Estimated by a model fitted to DFT

[estimated r²SCAN+rVV10] YScO3(100)/Sb2S3(100) interface: W_sep = 0.57 J/m²
[estimated r²SCAN+rVV10] Ni2Si(100)/LuNbO4(010) interface (remark: this method failed a lab check: work of separation): W_sep = 1.24 J/m²
[estimated r²SCAN+rVV10] MoB2(10-14)/Co2Si(001) interface: W_sep = 4 J/m²
[estimated r²SCAN+rVV10] PbSe(111)/Bi2O2Se(103) interface: W_sep = 0.39 J/m²